Values estimated by a neural network (not simulated directly).

(100) ScFeAl surface (space group Cmcm) by ML-DFT-r2SCAN -> surface energy 1.75 J/m²
(211) cesium tin(IV) bromide surface (space group Fm-3m) by ML-r2SCAN+rVV10 -> surface energy 0.20 J/m²
(101) Mn4Rh8Si2GaP surface (space group P4/mmm) by ML-DFT-r2SCAN -> surface energy 2.00 J/m²
SrTi10Zn2 (space group Fmmm), (001) surface by ML-DFT-r2SCAN -> surface energy 1.01 J/m²
Na2TaNbO6 (space group R3), (11-23) surface by ML-DFT-r2SCAN -> surface energy 1.06 J/m²
(110) Cr2TcO6 surface (space group P42/mnm) by ML-r2SCAN+U -> surface energy 1.30 J/m²
(100) Sc3CAs surface (space group Pnma) by ML-DFT-r2SCAN -> surface energy 1.40 J/m²
Hf4VN4 (space group I4/m), (130) surface by ML-DFT-r2SCAN -> surface energy 1.78 J/m²
(120) CdMnGa4Se8 surface (space group P-4) by ML-r2SCAN+rVV10 -> surface energy 0.66 J/m²
(100) Sr4Y3Mg3In2Ir2 surface (space group C2/m) by ML-r2SCAN+rVV10 -> surface energy 0.71 J/m²
(01-12) Na11AgSc4F24 surface (space group R3) by ML-DFT-r2SCAN -> surface energy 0.50 J/m²
(010) Ba2Ga3Ge surface (space group Fmmm) by ML-r2SCAN+rVV10 -> surface energy 0.97 J/m²
(111) Ni2Bi8Te8PtPb6 surface (space group Pm-3m) by ML-DFT-r2SCAN -> surface energy 0.32 J/m²
(0001) gadolinium(III) iodide surface (space group R-3) by ML-r2SCAN+rVV10 -> surface energy 0.08 J/m²
(010) Sr3ZrCu13PAu6 surface (space group P1) by ML-DFT-r2SCAN -> surface energy 0.99 J/m²
(0001) TiV2Te3 surface (space group P6322) by ML-DFT-r2SCAN -> surface energy 0.72 J/m²
(120) LiFe4N4 surface (space group P-4) by ML-DFT-r2SCAN -> surface energy 1.21 J/m²
(010) Ba10Y5NbPd2 surface (space group Cmcm) by ML-DFT (LDA) -> surface energy 0.38 J/m²
(102) Y2BiS surface (space group Pnma) by ML-r2SCAN+rVV10 -> surface energy 1.01 J/m²
(110) Tl3Li(O2)4 surface (space group I4/mmm) by ML-DFT-r2SCAN -> surface energy 0.36 J/m²
RhCr2Tc3 (space group P-3m1), (11-20) surface by ML-r2SCAN+rVV10 -> surface energy 2.99 J/m²
Ca12Zn5In3SbPt9 (space group P4/mmm), (001) surface by ML-DFT-r2SCAN -> surface energy 0.61 J/m²
(110) ZrIr4Cd surface (space group F-43m) by ML-DFT-r2SCAN -> surface energy 2.11 J/m²
Fe2Mo3O12 (space group R-3), (01-12) surface by ML-r2SCAN+U+rVV10 -> surface energy 0.49 J/m²
Sr6Bi2PS (space group P21/c), (001) surface by ML-r2SCAN+rVV10 -> surface energy 0.62 J/m²
(211) hafnium diarsenide surface (space group I4/mcm) by ML-r2SCAN+rVV10 -> surface energy 1.40 J/m²
C2H5LiS (space group P21/c), (011) surface by ML-DFT-r2SCAN -> surface energy 0.10 J/m²
Mn2C3 (space group Cmcm), (131) surface by ML-DFT-r2SCAN -> surface energy 1.24 J/m²
VNbMo (space group Fmm2), (011) surface by ML-r2SCAN+rVV10 -> surface energy 3.12 J/m²
(011) C18H17N3 surface (space group P-1) by ML-DFT-r2SCAN -> surface energy 0.04 J/m²
(105) dimolybdenum nitride surface (space group I41/amd) by ML-DFT-r2SCAN -> surface energy 2.49 J/m²
(001) Al6In9Cu10Ge3Pd6 surface (space group Pcca) by ML-DFT-r2SCAN -> surface energy 0.83 J/m²